At the ML-r2SCAN+rVV10 level, orthorhombic PrTl2Cl5 [Pnma] shows a hole density of states mass of 2.29 m_e.
At the ML-r2SCAN+rVV10 level, NH4N2SeO2F5 [P21/m] shows a hole density of states mass of 12.0 m_e.
At the ML-r2SCAN+rVV10 level, orthorhombic Ba3SSe2 [Immm] shows a hole density of states mass of 1.78 m_e.
According to ML-r²SCAN, triclinic Cs2Na3AlTl2F12 [P1] has a hole density of states mass of 11.5 m_e.
According to ML-r2SCAN+rVV10, orthorhombic AlPoBr [Pnnm] has a hole density of states mass of 1.39 m_e.
At the ML-r2SCAN+rVV10 level, rhombohedral KZn7P17 [R-3] shows a hole density of states mass of 1.45 m_e.
According to ML-r2SCAN+rVV10, monoclinic O11H13As5 [C2/m] has a hole density of states mass of 5.8 m_e.
At the ML-r2SCAN+rVV10 level, orthorhombic C10H10BCl2F4V [Pmmn] shows a hole density of states mass of 10.6 m_e.
At the ML-r2SCAN+U level, Mn(PS4)F [P-1] shows a hole density of states mass of 3.05 m_e.
At the ML-r²SCAN level, triclinic Ba4(BO3)2(O2) [P-1] shows a hole density of states mass of 8.6 m_e.
According to ML-r2SCAN+rVV10, tetragonal RbKCdCl4 [I4mm] has a hole density of states mass of 5.1 m_e.
At the ML-r²SCAN level, monoclinic AlNbO4 [P2/c] shows a hole density of states mass of 3.73 m_e.
According to ML-r²SCAN, Pd(SbO4)(OH) [P-1] has a hole density of states mass of 4.1 m_e.
At the ML-r2SCAN+rVV10 level, trigonal K7As11Se21S3 [P-3m1] shows a hole density of states mass of 4.2 m_e.
At the ML-r²SCAN level, monoclinic Ca5Hf2N6 [C2/c] shows a hole density of states mass of 3.15 m_e.
According to ML-r²SCAN, LiNbO3 [P4/mbm] has a hole density of states mass of 5.0 m_e.
According to ML-r2SCAN+U+rVV10, Rb2KCrI6 [Fm-3m] has a hole density of states mass of 3.70 m_e.
According to ML-r2SCAN+rVV10, orthorhombic BaGd2Te4 [Pnma] has a hole density of states mass of 0.80 m_e.
At the ML-r2SCAN+rVV10 level, trigonal RbCaLaBr6 [P-31c] shows a hole density of states mass of 11.9 m_e.
At the ML-r2SCAN+rVV10 level, triclinic Al15H17N5Te2 [P-1] shows a hole density of states mass of 3.82 m_e.
According to ML-r2SCAN+rVV10, orthorhombic LaBiZnO4 [Pca21] has a hole density of states mass of 3.69 m_e.
At the ML-r2SCAN+rVV10 level, trigonal W2SiS6 [P-3m1] shows a hole density of states mass of 1.21 m_e.
According to ML-r2SCAN+rVV10, orthorhombic W2H8Br2N2Ni [Ima2] has a hole density of states mass of 3.12 m_e.
According to ML-r2SCAN+rVV10, rhombohedral Er7CuI12 [R-3] has a hole density of states mass of 4.0 m_e.
At the ML-r2SCAN+rVV10 level, TlBr2 [I4/mmm] shows a hole density of states mass of 4.0 m_e.
At the ML-r²SCAN level, triclinic CaNiPtC2O6 [P1] shows a hole density of states mass of 5.0 m_e.
At the ML-r2SCAN+rVV10 level, CsTlNpCl6 [P312] shows a hole density of states mass of 9.5 m_e.
At the ML-r2SCAN+rVV10 level, orthorhombic Rb2SnTe4 [Pnma] shows a hole density of states mass of 1.63 m_e.
According to ML-r²SCAN, monoclinic KRhSi2O6 [C2/c] has a hole density of states mass of 8.6 m_e.
According to ML-r²SCAN, orthorhombic NaBaP3O9 [P212121] has a hole density of states mass of 14.8 m_e.
At the ML-r2SCAN+U level, MnMo2Sb2O10 [C2/c] shows a hole density of states mass of 5.2 m_e.
At the ML-r2SCAN+rVV10 level, monoclinic Rb2K3NaCl6 [C2/m] shows a hole density of states mass of 8.9 m_e.